ML-r²SCAN gives CaV$_{12}$Hg$_{2}$Pd$_{3}$Ru [P-31m] a plasma frequency of 2.18 eV.

ML-r²SCAN+rVV10 predicts that Ba8Rh2H [P-62m] has a plasma frequency of 1.51 eV.

ML-r²SCAN gives ScTiIr6 [P4/mmm] a plasma frequency of 5.59 eV.

ML-r²SCAN, from the Fermi surface predicts that MnNiGe [P6$_{3}$/mmc] has a mean free-carrier plasma frequency ω$_{pl}$ of 4.28 eV.